{"compound": "Si (100)/Mo₃Ge interface, with segregated Ga", "method": "ML-r²SCAN with HSE06 band edges", "remark": "this method failed a lab check", "hole barrier [eV]": 0.56}